Estimates for ideal, clean interfaces

compound, method, W_sep [J m-2]
anti-ThCr2Si2-type Gd2BiO2(001)/hexagonal Zr5Ge3(10-10) stack, estimated r2SCAN+rVV10, 2.7